Compound	Space group	System	Theory	Remark	Result
orthorhombic Rb2Be3S4	Ibam, no. 72	-	ML-PBEsol	-	shear modulus G 24.0 GPa
monolayer WSSe (Se side down) on Mg(0001)	-	-	ML-r²SCAN+rVV10	-	unrelaxed work of separation W_sep 0.38 J/m^2
monoclinic Zn3SbI2Cl	Pm, no. 6	-	ML-HSE06	-	estimated VBM–CBM gap 1.78 eV
(10-11)-oriented hexagonal MgNi3Sn2 surface	P6/mmm, no. 191	-	ML-RPBE	-	H adsorption energy (RPBE) -0.40 eV
CuZr2O5	P212121	-	ML-HSE06	-	estimated VBM–CBM gap 3.63 eV
cubic LaAlO3(110) on cubic LaAlO3(110), fit 2	-	-	ML-r²SCAN+rVV10 with HSE06 band edges	-	valence band step from the substrate to the film 0.00 eV
crystalline CuNi gate electrode on a-HfO2	-	-	ML-r²SCAN	a learned potential made the glass	unrelaxed work of separation 1.22 J/m^2
amorphous aluminum tantalum barium oxynitride (Ta/(Al+Ta+Ba) = 0.37, Ba/(Al+Ta+Ba) = 0.21, N/(N+O) = 0.19)	-	-	ML-r²SCAN+rVV10	a learned potential made the glass	density ρ 5.88 g cm⁻³
LaBiO2Te	Cmcm	(061) surface	ML-r²SCAN+rVV10	-	valence band maximum below the vacuum level 4.49 eV
MnSb deposited on 3C-SiC(100)	-	-	ML-r²SCAN with HSE06 band edges	this method failed a lab check	electron Schottky barrier 0.31 eV
Bi2Se3	Pnma	C on Bi's site	an ML model of the study of a defect (r²SCAN+rVV10, against HSE06's band edges)	further charges may be stable	defect formation energy for a midgap Fermi level, minimized over the allowed atomic chemical potentials 2.83 eV
(112)-oriented tetragonal W4Mo5 surface	I4/mmm, no. 139	-	ML-r²SCAN	-	work function 4.22 eV